Rough figures, taken from calculations and perturbed at random

Compound, Symmetry, System, Theory, Remark, Result
monoclinic HfO2, P21/c, S on O's site next to Sr on Hf's site, approximate HSE06, the host may rearrange around Sr_Hf(0), binding energy for all-neutral constituents 2.44 eV
4H-SiC, -, Cl_C-V_Si complex, approximate HSE06, -, ε(0/-1) measured down from the conduction band edge 1.09 eV
diamond cubic Si, -, first-neighbour pair formed by the V_Si defect and the Bi_Si substitutional defect, approximate HSE06, at or just beyond a band edge in HSE06, charge transition level (-1/-2) below the conduction band minimum 0.03 eV
wurtzite GaN, P63mc, nearest-neighbour pair of a single Mg atom replacing Ga and Li on the Ga sublattice, approximate HSE06, -, (-1/-2) level measured from the valence band maximum 0.59 eV
α-Al2O3, R-3c, extra Cu atom between lattice sites with a single Zn atom replacing Al as its nearest neighbour, approximate HSE06, Zn_Al–Cu_i can rearrange into a lower defect, energy gain upon Zn_Al(-1) + Cu_i(+1) → Zn_Al–Cu_i(0) 0.38 eV
HfZrO4, Pc, "nearest-neighbor pair of a vacant O site and a missing Hf atom, an ordered alloy", approximate HSE06, the host may rearrange around v_Hf–v_O(+2); a lower state of v_Hf–v_O(+2) may be missing; the host may rearrange around v_Hf–v_O(+1), +2/+1 level relative to the VBM 1.3 eV
quartz (SiO2), P3221, Ge on Si's site next to P on Si's site, approximate HSE06, -, binding energy (positive if they attract) (Fermi level at mid-gap) 0.16 eV